compound; functional; remark; rigid work of separation [J/m²]
crystalline Ni3W on amorphous Al2O3 with 2 O/nm² between them; ML-r²SCAN; a learned potential made the glass; 2.17
largely disordered Co₃Pb/a-Al₂O₃ gate stack; ML-r²SCAN; a learned potential made the glass; 0.45
crystalline HfZrN₂/a-Al₂O₃ gate stack; ML-r²SCAN; a learned potential made the glass; 1.18
Cu₃Hf/a-ZrO₂ gate stack; ML-r²SCAN; a learned potential made the glass; 2.49
CdLu/a-ZrO₂ gate stack; ML-r²SCAN; a learned potential made the glass; 3.60
ScPt/a-Al₂O₃ gate stack; ML-r²SCAN; a learned potential made the glass; 2.73
crystalline Zr₃TaC₄/a-HfO₂ gate stack; ML-r²SCAN; a learned potential made the glass; 1.77
AuY/a-HfO₂ gate stack; ML-r²SCAN; a learned potential made the glass; 2.95